Rough figures, taken from calculations and perturbed at random

wurtzite AlN, Hf_{Al}-Ti_{Al} pair by approximate HSE06 => binding energy (positive if they attract) (Hf_Al(0) + Ti_Al(0) → Hf_Al–Ti_Al(0)) 1.58 eV
monoclinic HfO2, Mg_{Hf}-Ti_{Hf} pair by approximate HSE06 => binding energy (positive if they attract) (Mg_Hf(0) + Ti_Hf(0) → Mg_Hf–Ti_Hf(0)) 0.43 eV
2H-MoS2, O_{S}-O_{S} pair by approximate HSE06 => binding energy (positive if they attract) (O_S(0) + O_S(0) → O_S–O_S(0)) 0.72 eV
GeO2 (space group P3121, no. 152), As interstitial migration, α-quartz, q = +3 by approximate r²SCAN => migration barrier (along [0 1 0]) 1.2 eV
4H-SiC (space group P63mc), vacancy of C next to a vacancy of Si by approximate HSE06 => transition level above valence band (0/-1) 2.76 eV
fluorite CaF2, La_{Ca}-H_{i} pair by approximate HSE06 (remark: La_Ca–H_i(+2) is lower with its parts further apart) => binding energy (positive if they attract) (La_Ca(+1) + H_i(+1) → La_Ca–H_i(+2)) -1.72 eV
Co (space group P63/mmc, no. 194), vacancy-mediated Sn diffusion on the Co sublattice, hcp by approximate r²SCAN => migration barrier (in all three dimensions) 0.84 eV
GaAs (space group F-43m, no. 216), vacancy-mediated Fe diffusion on the Ga sublattice, zinc-blende, q = -3, unpaired electrons: 5 by approximate r²SCAN => migration barrier (in all three dimensions) 1.19 eV